README: all listed values are machine-learned estimates of what the stated method would give and should not be cited as calculations or measurements. Some random noise has been added.

For reference, the ML-predicted r²SCAN+rVV10 relaxed separation energy per unit area for Au (111) on TaSi2 (11-21) (C40 type) with nitrogen impurities at 1.4e15 cm⁻² where the two meet (remark: this method has passed no lab check, and failed one on pairs that react) is about 0.71 J/m².
System: the Bi (0001)/V-terminated VB2 (0001) (aluminium diboride type) interface with an amount of manganese equivalent to 1 ML (remark: not checked against measurements); functional: ML-predicted DFT-r2SCAN; relaxed adhesion energy (work per area to split the interface, minimized over which surface keeps the impurity): about 2.4 J/m².
At the ML-predicted r²SCAN+rVV10 level, the relaxed work of adhesion for a film of Pt (001) on PdCoO2 (01-12) (delafossite type) with 4.4 atoms/nm² of chromium at the interface (remark: this method has passed no lab check, and failed one on pairs that react) is 2.6 J/m².
ML-predicted DFT-r2SCAN work of separation (relaxed separated slabs minus the joined interface, per unit area, with the impurity on its preferred side) for MoO2 (-101) (tugarinovite type) covered first with 3.7 boron atoms per square nanometre and then with CuAu (101) (remark: not checked against measurements): about 0.8 J/m².
The ML-predicted r²SCAN+rVV10 value of the interfacial work of separation (both surfaces relaxed, impurity retained by the one that binds it more strongly) for the interface between Co (0001) and Ti-terminated PbTiO3 (100) (tetragonal perovskite type) containing manganese at a coverage of 0.58 ML (remark: this method failed a lab check: a work of adhesion's change between two substrates) is about 1.9 J/m².
For the work of separation (relaxed separated slabs minus the joined interface, per unit area, with the impurity on its preferred side) of the Ru (0001)/TiO2 (110) (rutile structure) interface after the addition of 5.2 atoms/nm² of phosphorus (remark: not checked against measurements), ML-predicted DFT-r2SCAN yields 0.3 J/m².
If you need the work of adhesion (energy per area to part the interface into relaxed surfaces, leaving the impurity where the energy is lower) for Al (111) in contact with MgB-terminated MgB2 (10-14) (aluminium diboride type) across an interface containing 7.8 atoms of fluorine per square nanometre (remark: this method has passed no lab check, and failed one on pairs that react), ML-predicted r²SCAN+rVV10 gives about 1.0 J/m².
If you need the relaxed work of separation (cost per unit area of detaching the film, with the impurity on the more favourable face) for LaB6 (111) (calcium hexaboride type) coated with Pb (001), with boron at an areal density of 2.7 nm^-2 at the boundary (remark: this method has passed no lab check, and failed one on pairs that react), ML-predicted r²SCAN+rVV10 gives 1.1 J/m².
We report the ML-predicted DFT-r2SCAN film-substrate work of separation (including relaxation, with the impurity remaining on the surface where it is more stable) for Co (0001) deposited over hydrogen at a dose of 5.4e14 cm^-2 on YOF (0001) (rhombohedral oxyfluoride type) (remark: not checked against measurements) as 0.3 J/m².
The ML-predicted r²SCAN+rVV10 result for the relaxed separation work of an interface holding hydrogen at 0.20 monolayer coverage between Mo (110) and La2O3 (0001) (A-type sesquioxide type) (remark: this method failed a lab check: a work of adhesion's change between two substrates) is about 1.2 J/m².
Here the relaxed work of separation (cost per unit area of detaching the film, with the impurity on the more favourable face) for the La (001)/YF3 (010) (β-YF3 type) interface after the addition of an amount of fluorine equivalent to 1.50 ML (remark: not checked against measurements) is given by ML-predicted DFT-r2SCAN as about 1.24 J/m².
The predicted work of separation (relaxed, with the impurity staying on whichever surface gives the lower energy) for Sn (100) on C-terminated WC (0001) (tungsten carbide type) with phosphorus at 5.7 atoms per nm² where the two meet (remark: this method has passed no lab check, and failed one on pairs that react), using ML-predicted r²SCAN+rVV10, is 1.0 J/m².
The short answer is that the ML-predicted DFT-r2SCAN impurity-modified work of separation for Cr (110)/PbWO4 (101) (scheelite type) with 2.8e14 hydrogen atoms per square centimetre between film and substrate (remark: not checked against measurements) is 0.8 J/m².
For Al-terminated Ti2AlN (0001) (211 MAX type) covered first with magnesium at a coverage of 0.86 ML and then with In (101) (remark: this method has passed no lab check, and failed one on pairs that react), the relaxed adhesion energy (work per area to split the interface, minimized over which surface keeps the impurity) at the ML-predicted r²SCAN+rVV10 level of theory is 1.44 J/m².
